Machine-learning estimates, not calculations

Q: What does estimated r2SCAN+rVV10 give for P63/mmc Ti2GaN(0001) on P-3m1 NiTe2(0001)?
A: The work of separation is 3.02 J/m2.

Q: What does estimated r2SCAN+rVV10 give for Pd$_4$S(001) on Cu(110)?
A: The work of separation is 3.6 J/m2.